ML-HSE predicts that F12KLi3Ti2 (space group P312) has an electronic permittivity of 2.01.

ML-r²SCAN gives Al2Mg3P4 (space group Pnnm) an electronic permittivity of 8.0.

ML-HSE gives Hf3Li3PS6Se4 (space group I-43m) an electronic permittivity of 5.94.

ML-HSE predicts that BaIn6O12Sr2 (space group P-1) has an electronic permittivity of 3.86.